Surrogate-model predictions

P63/mmc Cd(10-10) on I4/mcm Hf2Si(101)
functional: ML-predicted r2SCAN+rVV10
work of separation (WoS): 2.28 J/m^2

AlInP₂(112) (P4̄m2) [zincblende (110)] grown on BaTiO₃(110) (P4mm)
functional: ML-predicted r2SCAN+rVV10
work of separation (WoS): 1.52 J/m^2